Estimates for ideal, clean interfaces

Compound  Method  Remark  Work per unit area to separate the interface into two free surfaces [J/m2]
Ti3B4(001)/SrP(10-10) interface  ML-predicted r²SCAN+rVV10  this method failed a lab check: work of separation  1.63
C2/m CoGe(001) on Pm-3m SrMg(111)  ML-predicted r²SCAN+rVV10  -  2.57
W5Si3(110)/CaTe(100) interface  ML-predicted r²SCAN+rVV10  this method failed a lab check: work of separation  1.3
1T'-MoTe2(001)/Hf5Ge3(10-11) interface  ML-predicted r²SCAN+rVV10  -  1.56
Ti3AlC2(0001)/BaTe(100) interface  ML-predicted r²SCAN+rVV10  this method failed a lab check: work of separation  1.31
CoSn(20-21)/B6As(01-12) interface  ML-predicted r²SCAN+rVV10  this method failed a lab check: work of separation  2.79
P21/m HfSe3(001) on Pmmm KAuO2(011)  ML-predicted r²SCAN+rVV10  -  0.34
ZrB2(10-11)/K2O(111) interface  ML-predicted r²SCAN+rVV10  this method failed a lab check: work of separation  0.56